Within ML-r2SCAN shifted to the HSE06 gap+SOC, Cs5LiI6 [C2/m] is found to have a refractive index n (λ = 589 nm) of 1.76.
CrPNS3 [C2/m] (at 300 K) was studied in ML-r2SCAN+rVV10, where its κ_lat (c axis) equals 1.94 W/m·K.
a tetragonal HfSiS(001) contact on cubic potassium oxide (111) was studied in ML-r2SCAN+rVV10 with HSE06 band edges (remark: this method failed a lab check), where its Schottky barrier to the valence band equals 0.61 eV.
Within ML-r2SCAN, Lu3AlSnZr3O14 [R-3m] is found to have an atomic volume of 11.9 Å3/atom.
Within ML-r2SCAN, YNi5Ge3 [Pnma] is found to have an unscreened Drude plasma energy of 2.70 eV.
Within ML-r2SCAN+rVV10, Tb5GeSb3P [R-3m] is found to have a N(EF) of 0.267 per eV per atom.
In3GaSnPd3Pt12 [P21/m] was studied in ML-r2SCAN, where its volumetric mass density equals 16.5 g/cc.
Within ML-r2SCAN shifted to the HSE06 gap+SOC, K2U3O8(TeO3)2 [P-1] is found to have a constringence of 25.4.